Crystal, Space group, Functional, Estimated direct band gap [eV]
AuSbP₂Se₆, R3̄, ML-r2SCAN+rVV10, 1.31
Cd₅Ga₆B₄Se₂₀, I4̄, ML-r2SCAN+rVV10, 1.97
RbAuZrS3, P21/m, ML-r2SCAN+rVV10, 0.54
Li₂SrCr₂Se₅, P2/c, ML-r2SCAN meta-GGA, 1.02